## Cd3ZnTe4 (space group I-42m)
ML-r2SCANh results
total (electronic + ionic) dielectric constant: 10.1

## Sr2Sc2O5 (space group Amm2)
ML-r2SCAN results
total (electronic + ionic) dielectric constant: 17.1

## Ni2ZrO4 (space group P2/m)
ML-r2SCAN+U and HSE06 results
total (electronic + ionic) dielectric constant: 17.0

## LiSbO2 (space group P63/mmc)
ML-r2SCANh results
total (electronic + ionic) dielectric constant: 14.7

## ScGe3N5 (space group P63/mmc)
ML-r2SCAN results
total (electronic + ionic) dielectric constant: 14.6

## ZnTi(PO4)2 (space group C2/m)
ML-r2SCAN results
total (electronic + ionic) dielectric constant: 18.8

## ordered AlAs0.5P0.5 (space group R3m)
ML-HSE06+D3 results
total (electronic + ionic) dielectric constant: 9.6

## BaMg2Al6Si3Se18 (space group P-4)
ML-r2SCAN results
total (electronic + ionic) dielectric constant: 9.4

## Ba2CrGe2O7 (space group P-421m)
ML-r2SCAN+U, with HSE06's ε∞ results
total (electronic + ionic) dielectric constant: 9.8

## Rb3Na2LuZn2F12 (space group I41/a)
ML-r2SCAN results
total (electronic + ionic) dielectric constant: 8.3

## Li7Te5O16 (space group P1)
ML-r2SCAN+U, with HSE06's ε∞ results
total (electronic + ionic) dielectric constant: 15.1

## SrTaV3GeIrO14 (space group P42nm)
ML-r2SCAN, with HSE06's ε∞ results
total (electronic + ionic) dielectric constant: 37.9

## Zn2MnV3O8 (space group I4mm)
ML-r2SCAN+U and HSE06 results
total (electronic + ionic) dielectric constant: 15.6

## C3H9AlO9 (space group Cmme)
ML-r2SCAN and r2SCAN+rVV10 results
total (electronic + ionic) dielectric constant: 3.96

## Sc2Al2Te3S3 (space group P21/m)
ML-r2SCAN results
total (electronic + ionic) dielectric constant: 12.4

## GdY15O24 (space group C2)
ML-r2SCAN and HSE06 results
total (electronic + ionic) dielectric constant: 12.6